Approximate values: calculated results with some random noise added.

The barrier height for electrons going from the bottom layer to the top layer for SnSe2/W0.75Mo0.25S2 bilayer, according to approximate r2SCAN+rVV10 with HSE06 band edges, is about -1.28 eV.
Our approximate r2SCAN+rVV10 with HSE06 band edges estimate of the barrier height for electrons going from the bottom layer to the top layer for Bi2Te3/GeH bilayer is about -1.7 eV.
For PbBi2Te4 on Bi2Te3, the approximate r2SCAN+rVV10 with HSE06 band edges barrier height for electrons going from the bottom layer to the top layer is 0.18 eV.
In the case of WSeTe/WSi2N4 bilayer, the barrier height for electrons going from the bottom layer to the top layer from approximate r2SCAN+rVV10 with HSE06 band edges is -0.23 eV.
We report the approximate r2SCAN+rVV10 with HSE06 band edges barrier height for electrons going from the bottom layer to the top layer for WTeSe/W0.5Mo0.5S2 bilayer as about 0.0 eV.
